Neural-network predictions for materials that may not exist (not first-principles results).

When a crystalline MoAlN2 gate on Al2O3, with 2 interfacial O atoms per nm² is calculated with ML-r²SCAN (remark: a learned potential made the glass), the work per unit area to separate the interface without relaxation is 3.25 J/m². We ran ML-HSE06 on NaZn3Cr5Se9S2 in C2/m, No. 12 and found that its estimated energy band gap is 1.47 eV. When CaY2O4 in Cmcm is calculated with ML-r²SCAN, the m_h* is 2.87 m₀. When SrZr(BO3)2 in P6_3/m, No. 176 is calculated with ML-r²SCAN, the G is 42.5 GPa.